Estimates for ideal, clean interfaces

Within ML-predicted r2SCAN+rVV10, GaO2H(100) (Pnma) grown on Sr3GeO(100) (Pnma) is found to have a work of separation of 0.9 J/m².